At the ML-HSE06 level, P vacancy in MgGa2GeP4 in Pc (remark: further charges may be stable) shows a (0/+) thermodynamic transition level above the valence band edge of 0.8 eV.
According to ML-HSE06, a selenium antisite on the phosphorus site in Al3NaP2Se2 in P-4m2 (remark: further charges may be stable) has a (0/+) thermodynamic transition level above the valence band edge of 2.4 eV.
At the ML-HSE06 level, aluminum on the zinc site in GeO3Zn in R-3 (remark: further charges may be stable) shows a (0/+) thermodynamic transition level above the valence band edge of 4.5 eV.
According to ML-HSE06, Al on Cu's site in Cu2BiAl2S5 in Cm (remark: further charges may be stable) has a (0/+) thermodynamic transition level above the valence band edge of 1.1 eV.
According to ML-DD-RSH-CAM, N vacancy in Hf4Ti2S3N6 in Immm (remark: further charges may be stable) has a (0/+) thermodynamic transition level above the valence band edge of 1.6 eV.
According to ML-HSE06, phosphorus on the germanium site in CaGeMg in Pnma (remark: further charges may be stable) has a (0/+) thermodynamic transition level above the valence band edge of 0.3 eV.
According to ML-r²SCAN+rVV10 with HSE06 band edges, a tellurium antisite on the barium site in BaCd3Te4 in P-4m2 (remark: further charges may be stable) has a (0/+) thermodynamic transition level above the valence band edge of 0.3 eV.
According to ML-HSE06, nitrogen on the sulfur site in LaPS in Pnma (remark: further charges may be stable) has a (0/+) thermodynamic transition level above the valence band edge of 0.2 eV.